{"compound": "IrSn2 on ZnSe(001)", "method": "ML-r²SCAN with HSE06 band edges", "remark": "this method failed a lab check", "Ec − EF at the interface [eV]": 1.16}
{"compound": "SrSnO₃–BiAl₀.₂₅Sc₀.₇₅O₃ heterointerface on SrTiO₃(001)", "method": "an ML model of a dielectric-dependent hybrid+SOC", "remark": "this method failed a lab check", "Ev(SrSnO₃) - Ev(BiAl₀.₂₅Sc₀.₇₅O₃) [eV]": -1.70}
{"compound": "non-crystalline Te-Al-O (cation ratio Te:Al = 52:48)", "method": "ML-r²SCAN+rVV10", "remark": "a learned potential made the glass", "mass density (ρ) [g/cm^3]": 4.58}
{"compound": "Zr₂Mn₁₀Al₃Co₂₀P₅", "space_group": "Pmm2, orthorhombic", "method": "ML-DFT-r2SCAN", "estimated energy band gap [eV]": 0.00}